Task: estimate the ML-r2SCAN meta-GGA result for AgCuBeGeS4 (space group I-4).
Answer: highest transverse thin-film piezoelectric coefficient e31,f 0.18 C m⁻²

Q: What does ML-r²SCAN+U and HSE06 give for TiGaFeSF7 (space group Pca2_1)?
A: The highest transverse thin-film piezoelectric coefficient e31,f is 0.15 C m⁻².